Values estimated by a neural network for real and hypothetical materials (not simulated directly)

FrKBeBr₄ (P2₁/m, no. 11) by ML-HSE06 -> predicted band gap Eg 5.58 eV
BiFeMnO₆ (P4₂nm, no. 102) by ML-HSE06 -> predicted band gap Eg 1.42 eV
NaY(SeS₃)₂ (P2₁3, no. 198) by ML-HSE06 -> predicted band gap Eg 3.22 eV
Li₂OsF₆ (P4₂/mnm, no. 136) by ML-GW (G₀W₀@r2SCAN) -> predicted band gap Eg 3.84 eV
PbCd2S3 (Pmn21) by ML-HSE06 -> predicted band gap Eg 2.24 eV
Hf4Se5S (C2/m) by ML-HSE06 -> predicted band gap Eg 0.00 eV
Ba₅As₂S₂ (Cc, no. 9) by ML-HSE06 -> predicted band gap Eg 1.75 eV
CdBeTe2 (Pca21) by ML-HSE06 -> predicted band gap Eg 2.62 eV
In₂HfS₅ (P1, no. 1) by ML-G0W0 with spin-orbit coupling -> predicted band gap Eg 2.40 eV
Zn₄PSe₂I (I4̄2m, no. 121) by ML-HSE06+D3 -> predicted band gap Eg 2.50 eV
Ba₅Ge₃O₁₁ (C2/m, no. 12) by ML-HSE06 -> predicted band gap Eg 5.45 eV
Mn₃Nb₂Cr₈CuSeS₁₈ (I4mm, no. 107) by ML-HSE06 -> predicted band gap Eg 0.63 eV